Approximate values from a learned model for materials that may not exist:

1. BaLa$_{2}$Y$_{12}$Np$_{2}$Al$_{3}$Se$_{10}$ (#59): ML-r2SCAN+rVV10 formation energy -1.55 eV/atom
2. ScAl$_{3}$N$_{4}$ (#8), vanadium-on-Al substitution: an ML model of the study of a defect (r2SCAN, against HSE06's band edges) (remark: further charges may be stable) defect's formation energy in mid-gap, under the growth that favours it 1.08 eV
3. Zr$_{3}$Pd$_{4}$Y$_{2}$Sb$_{2}$ (#121): ML-GW (G₀W₀@r2SCAN) estimated band gap 0.64 eV
4. β-Al$_{0.25}$In$_{0.5}$Ga$_{1.25}$O$_{3}$/β-Ga$_{1.75}$Al$_{0.25}$O$_{3}$ heterostructure grown on β-Al$_{0.5}$In$_{0.5}$GaO$_{3}$($\bar{2}$01): an ML model of a dielectric-dependent hybrid+SOC (remark: this method failed a lab check) hole barrier from the first layer into the second 0.23 eV
5. Hf$_{2}$CaRh$_{9}$ (#166), (0001)-oriented surface: ML-DFT-r2SCAN surface energy 1.90 J/m2
6. amorphous Ga$_{14}$Ge$_{8}$Te$_{59}$Se$_{19}$: ML-r2SCAN+rVV10 (remark: a learned potential made the glass) density 5.28 g/cm³
7. In$_{0.125}$Ga$_{0.875}$As$_{0.125}$Sb$_{0.875}$/Ga$_{0.75}$Al$_{0.25}$Sb heterostructure grown on In$_{0.75}$Al$_{0.25}$As(001): ML-HSE06+SOC (remark: this method failed a lab check) hole barrier from the first layer into the second 0.07 eV
8. SiO$_{2}$/HfO$_{2}$ (amorphous, oxide dipole layer with Eu/Be = 75/25): ML-DFT-r2SCAN (remark: a learned potential made the glass; this method failed a lab check; the HfO2 is largely crystalline) threshold shift -0.345 V
9. monolayer TiS3 on NbC(100): ML-r2SCAN+rVV10 unrelaxed work of separation 0.84 J/m²
10. ZrTaSi3S (P1), (100) surface: ML-DFT-r2SCAN work function 4.65 eV
11. Li$_{10}$HfZn$_{2}$Si$_{3}$ (#127): ML-DFT-r2SCAN plasma frequency 3.13 eV
12. hafnium orthosilicate (#14), (21$\bar{2}$)-oriented surface: ML-RPBE adsorption energy of H by RPBE 1.20 eV